Learned estimates of DFT results for real and hypothetical materials (not first-principles results).

| compound | space group | system | functional | valence band maximum below the vacuum level [eV] |
|---|---|---|---|---|
| Sr5As2S2 | Pmc21 | (010) surface | ML-r2SCAN+rVV10 | 3.07 |
| IrO$_6$Sr$_2$Ta | I4/m | (1 0 0) surface plane | ML-r2SCAN+U | 4.68 |
| H$_6$KV | C2/c | (1 0 1) surface plane | ML-r2SCAN+rVV10 | 6.14 |
| BaPtS$_3$ | Pnma | (2 1 1) surface plane | ML-r2SCAN | 4.81 |